Estimates, from a fitted model

# ML-estimated coefficient of linear thermal expansion [10⁻⁶/K]; ML-estimated enthalpy of formation [eV/atom]; ML-estimated bulk modulus K [GPa]; ML-estimated shear modulus [GPa]; ML-estimated total thermal conductivity [W m⁻¹ K⁻¹]
BW₄: 5.8 -0.12 360 160 31.0
Lu4Zn5Sn0.12Ge5.88: 15 -0.53 90 46 14.7
Al₁.₉₉Cr₀.₀₁SiO₅: 7.4 -3.37 170 100 9.2
Fe2TeO2: 15 -1.09 76 36 6.4
CdSrO₂: 14 -2.21 110 54 4.08
ZrC₀.₅₇₆N₀.₃₈₄: 7.1 -1.49 240 170 45.7
Sr2GaGe2: 16 -0.58 48 31 5.4
Os₂Pb₂O₇: 6.5 -1.22 150 68 3.48
KHo(TeS₄)₂: 20 -0.70 23 12 0.97
Al5TlS8: 12 -1.26 29 17 1.22
Ca₄.₉Sr₀.₁P₃O₁₂.₈₉H₀.₈₉F₀.₀₉Cl₀.₀₄: 13 -3.14 90 41 1.95
Y0.3Sc0.7H1.92 [Fm-3m]: 14 -0.73 90 62 39.3
Mg₅Sn₂Ge₃N₁₀: 5.0 -0.68 150 79 15.2
Gd₁₀PbIn₆: 14 -0.60 55 28 2.00
C2I13: 38 0.31 8 4.6 0.90
DyY3Si4O14: 4.1 -3.59 150 62 3.45
TbGeGa: 14 -0.71 78 46 15.2
YSi₃Ni₀.₉₅Ba₀.₀₅: 11 -0.67 110 76 23.1
hexagonal Ta₀.₃Nb₅.₇Si₂B [P-62m]: 7.8 -0.60 210 130 22.1
Ba4ErB3O10: 11 -3.22 77 35 1.57
Ga(CoB)₂: 11 -0.29 200 110 20.0
ZrNi₂Se₅: 14 -0.80 51 28 2.06
orthorhombic Pr₄Al₅Si₆ [Cmc2₁]: 12 -0.62 80 51 20.2
In₁.₈₉Fe₀.₁₁O₃: 9 -1.87 180 63 7.3
SbCrTeO₆: 7.4 -1.64 100 63 4.68
Ba3Cr2(SiO4)3: 9 -3.11 110 54 2.88
LaFe₀.₄Co₀.₆O₃: 11 -2.70 150 70 3.84
TiTaC₂: 7.3 -0.92 290 220 41.7
CsGaSiO₄: 12 -2.71 47 27 2.44
Li2TaO4 [P21/c]: 17 -2.76 90 52 2.36
Cd₄Cl₁₅K₃Mg₂: 26 -1.78 20 9 0.80
monoclinic Al₂O₇Si₂ [C2/m]: 4.2 -3.27 180 90 10.3